Output of a DFT surrogate for materials that may not exist:

ML-r2SCAN+U gives Be₂(BO₃)Cl (Cm, monoclinic) (remark: without LO-TO splitting) a highest zone-center phonon of 1344 cm⁻¹. ML-r2SCAN predicts that Sr₆Sb₂O₁₁ (P1, triclinic) (remark: without LO-TO splitting) has a highest zone-center phonon of 696 cm⁻¹. ML-r2SCAN+rVV10 predicts that SrGeS2 (P21/c) (remark: without LO-TO splitting) has a highest zone-center phonon of 345 cm⁻¹. ML-r2SCAN+rVV10 gives YIn₂AlS₆ (C2/c, monoclinic) (remark: without LO-TO splitting) a highest zone-center phonon of 459 cm⁻¹. ML-r2SCAN gives Bi₂PdO₄ (Pbca, orthorhombic) (remark: without LO-TO splitting) a highest zone-center phonon of 597 cm⁻¹. ML-r2SCAN+rVV10 predicts that K₂BiScTe₄ (P2/m, monoclinic) (remark: without LO-TO splitting) has a highest zone-center phonon of 202 cm⁻¹. ML-r2SCAN gives NZP-type SrTi₄(PO₄)₆ (remark: without LO-TO splitting) a highest zone-center phonon of 1230 cm⁻¹. ML-HSE06 gives Na₂Ti₁₂O₂₅ (P1, triclinic) (remark: without LO-TO splitting) a highest zone-center phonon of 961 cm⁻¹. ML-r2SCAN gives Sr₇CaZn₈O₁₆ (Cmcm, orthorhombic) (remark: without LO-TO splitting) a highest zone-center phonon of 653 cm⁻¹. ML-r2SCAN+rVV10 gives Sr₅Te₄S (I4/mmm, tetragonal) (remark: without LO-TO splitting) a highest zone-center phonon of 199 cm⁻¹. ML-PBEsol predicts that NaBH₄O₄ (P2₁/m, monoclinic) (remark: without LO-TO splitting) has a highest zone-center phonon of 3554 cm⁻¹. ML-r2SCAN predicts that Rb₁₂O₅F₂ (P2₁/c, monoclinic) (remark: without LO-TO splitting) has a highest zone-center phonon of 365 cm⁻¹.